# A fitted model's guesses for real and hypothetical materials

Calculations on non-crystalline Ga0.5Zn0.24In0.16Sn0.1O1.43 with ML-r²SCAN+rVV10 (remark: a learned potential made the glass) yield a density ρ of 5.78 g/cm³. Calculations on non-crystalline Ta0.67Sc0.19La0.14O2.17 with ML-r²SCAN+rVV10 (remark: a learned potential made the glass) yield a density ρ of 7.11 g/cm³. Calculations on non-crystalline Zn0.54Ga0.23Sn0.13In0.1O1.295 with ML-r²SCAN+rVV10 (remark: a learned potential made the glass) yield a density ρ of 5.84 g/cm³. With ML-r2SCAN, we obtain for non-crystalline Ni0.3Mo0.08Si0.62 (remark: a learned potential made the glass) a density ρ of 5.44 g/cm³.